Task: estimate the ML-r²SCAN result for LuPdGa [P-62m].
Answer: unscreened plasma frequency 4.3 eV

Q: What does ML-r²SCAN+rVV10 give for CoSb2Te5 [C2/m]?
A: The unscreened plasma frequency is 2.3 eV.

Q: What does ML-r²SCAN give for Zr5NbC6 [C2/m]?
A: The intraband plasma energy at the r2SCAN level is 4.4 eV.

Task: estimate the ML-r²SCAN result for TiPt4Cu [Cmmm].
Answer: unscreened plasma frequency 4.6 eV

Q: What does ML-r²SCAN give for NdZr2 [Ama2]?
A: The unscreened plasma frequency is 2.7 eV.

Task: estimate the ML-r²SCAN result for ThNi2Sn2 [P4/nmm].
Answer: unscreened plasma frequency 4.0 eV

Task: estimate the ML-r²SCAN result for TbCr4Fe8 [I4/mmm].
Answer: unscreened plasma frequency 2.3 eV

Q: What does ML-r²SCAN give for LaNiAuGe2 [I-4m2]?
A: The unscreened plasma frequency is 4.9 eV.

Q: What does ML-r²SCAN+rVV10 give for In5Ge4Se14 [C2/m]?
A: The unscreened plasma frequency is 1.4 eV.

Task: estimate the ML-r²SCAN result for Nb4Ru5Pt [I4/mcm].
Answer: unscreened plasma frequency 3.3 eV

Task: estimate the ML-r²SCAN result for In2YSi [P63/mmc].
Answer: unscreened plasma frequency 4.8 eV

Q: What does ML-r²SCAN give for Y8P4Te3 [C2/m]?
A: The unscreened plasma frequency is 2.5 eV.

Q: What does ML-r²SCAN give for Sc5In3 [P63/mcm]?
A: The unscreened plasma frequency is 1.8 eV.

Task: estimate the ML-r²SCAN result for Mo2AsP3 [Cm].
Answer: unscreened plasma frequency 2.2 eV

Q: What does ML-r²SCAN give for Pd3Te [C2/m]?
A: The unscreened plasma frequency is 3.8 eV.

Q: What does ML-r²SCAN give for Ba2CuIO6 [Cmmm]?
A: The unscreened plasma frequency is 1.0 eV.

Q: What does ML-r²SCAN give for Ni9Pt2Au2F3 [Aem2]?
A: The unscreened plasma frequency is 3.2 eV.

Task: estimate the ML-r²SCAN result for Sc4FeZn [Pma2].
Answer: unscreened plasma frequency 1.6 eV

Q: What does ML-r²SCAN give for FeCrAs6 [P-6m2]?
A: The unscreened plasma frequency is 1.7 eV.

Task: estimate the ML-r²SCAN result for SrPt6B4 [P-3m1].
Answer: unscreened plasma frequency 4.3 eV

Q: What does ML-r²SCAN, from the Fermi surface give for Zr3BiTe [P4/nmm]?
A: The directionally averaged Drude plasma energy is 3.2 eV.

Task: estimate the ML-r²SCAN result for Co3RhGa4 [Pmmm].
Answer: unscreened plasma frequency 4.0 eV

Q: What does ML-r²SCAN give for CaRhAl4Si2 [P1]?
A: The unscreened plasma frequency is 3.5 eV.

Task: estimate the ML-r²SCAN result for Sr2NiSn8 [P4/mmm].
Answer: unscreened plasma frequency 4.2 eV